ML estimates for known or invented materials (not simulated directly).

[ML-r2SCAN+rVV10] Cs₂InGe₄As₇ (Pmn2₁, #31), (100) slab: VBM depth below vacuum = 3.35 eV
[ML-r2SCAN] amorphous SiO₂/HfO₂ with a mixed-oxide dipole layer (75% Po, 25% Ga) (remark: a learned potential made the glass; this method failed a lab check; the HfO2 is largely crystalline): threshold voltage shift = -0.720 V
[ML-r2SCAN+rVV10] CaMn₂Sb₂ (P3̄m1, #164), Mn–Ca exchange defect, charge: 0: antisite pair formation energy (nearby sites) = 2.29 eV
[ML-PBEsol] NaBaHgGaS4 (Pc): modulus of elasticity in shear = 14.1 GPa
[ML-r2SCAN+rVV10 with HSE06 band edges] monolayer GaTe on TaSe2 (remark: this method failed a lab check): Schottky barrier to the conduction band = 1.66 eV
[ML-r2SCAN] WIr₂Zn (P4/mmm, #123): estimated bandgap energy = 0.00 eV
[ML-HSE06 with spin-orbit coupling] Na₂CeUTe₄ (P1̄, #2): estimated bandgap energy = 1.19 eV
[ML-HSE06] Er3B5O12 (Pmna) (remark: 4f levels left out): estimated bandgap energy = 7.29 eV